Rough figures, taken from calculations and perturbed at random.

The approximate r2SCAN pair binding energy (isolated defects minus complex) for Fe$_\text{Ga}^{×}$ + Zn$_\text{Ga}^{×}$ -> (Fe$_\text{Ga}$-Zn$_\text{Ga}$)$^{×}$ for the iron-zinc pair (FeGa–ZnGa) in monoclinic Ga$_2$O$_3$ is about 0.9 eV.
Our approximate HSE06 estimate of the pair binding energy (isolated defects minus complex) for E$_F$ at the CBM for the vacancy-hydrogen pair (V$_\text{F}$–H$_\text{i}$) in CaF$_2$ (calcium fluoride) (No. 225) (remark: the atom fills the vacancy) is -0.60 eV.
Estimated pair binding energy (isolated defects minus complex) for V$_\text{N}$′ + H$_\text{i}$′ -> (V$_\text{N}$-H$_\text{i}$)′′ for the vacancy-hydrogen pair (V$_\text{N}$–H$_\text{i}$) in AlN (aluminum nitride) (approximate HSE06): about 0.79 eV.
Density functional theory with approximate HSE06 puts the pair binding energy (isolated defects minus complex) for Ge$_\text{Si}^{×}$ + V$_\text{Si}$′ -> (Ge$_\text{Si}$-V$_\text{Si}$)′ for the germanium-vacancy pair (GeSi–VSi) in beta-Si$_3$N$_4$ (No. 176) (remark: Ge_Si–v_Si can rearrange into a lower defect; v_Si can rearrange into a lower defect) at about 0.0 eV.
The approximate HSE06 value of the pair binding energy (isolated defects minus complex) for Fermi level at the host's own trapped hole's level for the lanthanum-yttrium pair (LaZr–YZr) in baddeleyite (ZrO$_2$) (remark: the host may rearrange around La_Zr–Y_Zr(+2); the host may rearrange around La_Zr(+2); the host may rearrange around Y_Zr(+1)) is about 0.89 eV.
